Values estimated by a neural network for materials that may not exist (not calculations):

With ML-r2SCAN, we obtain for Pt9Zn2Au (P4/mmm) a reflectivity for light of wavelength 650 nm of 70.7 %.

Calculations on SeFeO3 (R-3c) (for T = 300 K) with ML-r2SCAN yield a lattice thermal diffusivity αL of 1.45 mm²/s.